Estimates from a network trained on simulations for materials that may not exist:

With ML-r2SCAN, we obtain for a (301)-oriented LaNaP2O7 surface (Pnma) a surface energy of 0.67 J/m2.